| Formula | Space group | Functional | Predicted VBM–CBM gap [eV] |
|---|---|---|---|
| KYSc4Zr2N8 | R-3m | ML-DFT-PBEsol | 0.4 |